Surrogate-model predictions

* C (space group Fd-3m), Mg on C's site next to interstitial Li: surrogate HSE06 (remark: shallow levels aren't counted) 0/-1 thermodynamic level (from VBM) 2.11 eV
* zinc-blende GaAs, N_As substitution beside Ge replacing a Ga atom: ML-estimated HSE06 (remark: shallow levels aren't counted) energy of the +1/0 transition above the valence band top 1.09 eV
* A-type La2O3, Ga_O-Cu_i complex: ML-estimated HSE06 (remark: shallow levels aren't counted) transition level above valence band (-3/-4) 4.93 eV
* sinoite (Si2N2O), nearest-neighbor pair of substitutional I on the N sublattice and C in place of one N atom: estimated HSE06 (remark: shallow levels aren't counted) ε(+2/+1) − E_V 1.19 eV
* wurtzite ZnO, P on Zn's site next to a vacancy of O: ML-HSE06 (remark: shallow levels aren't counted) transition level above valence band (+3/+1) 1.66 eV
* wurtzite AlN, complex of a V_N vacancy and a Na_i interstitial: ML-estimated HSE06 (remark: shallow levels aren't counted) transition level above valence band (-1/-2) 5.52 eV
* wurtzite GaN, single N atom replacing Ga as a nearest neighbour of Al substituting for Ga: ML-HSE06 (remark: shallow levels aren't counted) transition level above valence band (0/-1) 2.66 eV
* HfZrO4 (space group Pc), tungsten replacing a zirconium atom beside aluminum replacing a zirconium atom, an ordered alloy: estimated HSE06 (remark: shallow levels aren't counted) transition level for +1/0 relative to the VBM 3.41 eV
* rutile TiO2, Fe_i-Na_i complex: ML-estimated HSE06 (remark: shallow levels aren't counted) transition level above valence band (+2/+1) 3.06 eV
* 4H-SiC, germanium in place of one carbon atom beside copper substituting for carbon: ML-HSE06 (remark: shallow levels aren't counted) location of ε(+2/+1) above the valence band edge 0.19 eV
* α-Al2O3 (space group R-3c), Lu at an Al site paired with a missing O atom: ML-predicted HSE06 (remark: shallow levels aren't counted) position of the 0/-1 level above the VBM 6.89 eV
* low quartz (SiO2), one Re atom in place of a host Si atom as a nearest neighbour of one Hf atom in place of a host Si atom: estimated HSE06 (remark: shallow levels aren't counted) transition level above valence band (0/-1) 5.95 eV
* hexagonal BN, Be on B's site next to S on N's site: surrogate HSE06 (remark: shallow levels aren't counted) position of the +1/0 level above the VBM 0.13 eV
* hafnon, HfSiO4, nearest-neighbor pair of Sc substituting for Hf and a Na atom occupying a Hf site: ML-estimated HSE06 (remark: shallow levels aren't counted) 0/-1 charge-state transition energy above the VBM 0.77 eV
* m-HfO2, vacancy on the Hf site next to a Ni interstitial: surrogate HSE06 (remark: shallow levels aren't counted) ε(0/-1) referenced to the valence band edge 1.78 eV
* fluorite CaF2, vacancy on the Ca sublattice directly beside the Y_Ca substitutional defect: ML-HSE06 (remark: shallow levels aren't counted) ε(0/-1) above the valence band maximum 1.51 eV